Neural-network predictions for known or invented materials.

We ran ML-DFT-HSE06 on monoclinic rubidium lithium tin antimonide RbLiSnSb2 (No. 12) and found that its predicted energy gap is 0.12 eV.